# A fitted model's guesses for possibly hypothetical materials

Mg2Pd2N in R-3m | ML-r²SCAN | plasmonic quality −ε1/ε2 at 633 nm 0.35